Estimates, from a fitted model

For each compound: ML-estimated volume per atom [Å³]; ML-estimated volume modulus [gigapascals]; ML-estimated thermal conductivity [W/(m K)]
Y(PF6)F2 is 13.95 30 1.76
Ta3Re2C is 14.48 310 24.1
Ce<sub>3</sub>Fe<sub>4</sub>Cl is 19.60 70 3.39
Ba<sub>3</sub>Ca<sub>3</sub>O<sub>16</sub>P<sub>4</sub> is 13.29 80 2.34
Sb5C19O19 is 16.18 12 3.42
Rb<sub>2</sub>FeAgBr<sub>6</sub> is 30.7 23 0.61
MnSO is 15.33 78 3.35
YAg2O3 (P21/c) is 14.24 110 2.30
Ba<sub>3</sub>Y<sub>6</sub>Sb<sub>2</sub>PbS<sub>16</sub> is 24.4 56 0.68
BaCuNi is 23.8 36 15.9
IrIn<sub>0.12</sub>Sb<sub>2.88</sub> is 24.2 110 5.9
Sr<sub>2</sub>TaFeTe<sub>6</sub> is 29.9 37 0.64
TaFeP is 12.79 240 9.4
Nb<sub>9</sub>Co<sub>2</sub>Te<sub>6</sub> is 20.6 100 2.46
Sb<sub>6</sub>H<sub>8</sub>Cu<sub>2</sub>Cl<sub>2</sub>O is 18.06 23 1.23
B<sub>4</sub>Ba<sub>3</sub>Ce<sub>2</sub>O<sub>12</sub> is 14.05 80 2.28
PH5Te2NO7 is 11.39 30 1.02
Pb3SO5 (Cmc21) is 17.50 31 1.25
Fe<sub>2</sub>Te<sub>2</sub>SO<sub>10</sub> (C2/c) is 13.24 54 2.38
Ag0.6AsSn0.4 is 23.1 59 1.02
Al<sub>0.77</sub>In<sub>0.23</sub>As is 23.7 71 11.5
Hg<sub>3</sub>O<sub>2</sub>F<sub>2</sub> is 15.12 90 1.45
Nd<sub>2</sub>Ta<sub>2</sub>Be<sub>2</sub>As<sub>2</sub>O<sub>7</sub> is 14.20 120 2.86
NaBS4Cl4O12 is 17.39 13 1.54